At the ML-r2SCAN+rVV10 level, TiN(001) on top of Pd-terminated PdCoO2(0001) shows an interfacial distance of 2.1 Å.
At the ML-r2SCAN+rVV10 level, K(110) on top of NbB(111) shows an interfacial distance of 2.7 Å.
According to ML-r2SCAN+rVV10, AgMg(110) on VN(110) (rock salt structure) has an interfacial distance of 2.0 Å.
According to ML-r2SCAN+rVV10, Ir(111) on top of S-terminated Ti2SC(0001) has an interfacial distance of 2.1 Å.
According to ML-r2SCAN+rVV10, Co(0001) on top of B-terminated ZrB2(0001) has an interfacial distance of 1.7 Å.
At the ML-r2SCAN+rVV10 level, Pb(111) on top of Sr-terminated SrVO3(001) shows an interfacial distance of 3.4 Å.
At the ML-r2SCAN+rVV10 level, Pt(001) on top of MoSi2(101) shows an interfacial distance of 1.5 Å.
At the ML-r2SCAN+rVV10 level, TiN(001) on CoSi(110) (FeSi structure) shows an interfacial distance of 1.8 Å.